Estimated by a model fitted to DFT

Formula	Method	Remark	Work of separation W_sep [J/m^2]
tetragonal W2B(001) deposited on marcasite-type NiSb2(010)	surrogate r²SCAN+rVV10	-	2.83
Al(001) on Ta-ended TaN(0001) (ε-TaN structure)	surrogate r²SCAN+rVV10	this method has passed no lab check, and failed one on pairs that react	4.39
P-421c Pd4Se(100) on I4mm BaSrTi2O6(100) [perovskite (110)]	surrogate r²SCAN+rVV10	this method failed a lab check: work of separation	1.3
cubic Ti2C(100) deposited on cubic VH2(110)	surrogate r²SCAN+rVV10	-	3.77
rhombohedral TlBiTe2(0001) deposited on trigonal HfSe2(0001)	surrogate r²SCAN+rVV10	-	0.27
TaN(11-20) (P-6m2) deposited on WC-type MoP(10-10)	surrogate r²SCAN+rVV10	-	2.9
α-V3S(110) deposited on cubic SrS(100)	surrogate r²SCAN+rVV10	this method failed a lab check: work of separation	1.1
tetragonal Ba3SiO5(001) deposited on tetragonal HfO2(001)	surrogate r²SCAN+rVV10	-	1.38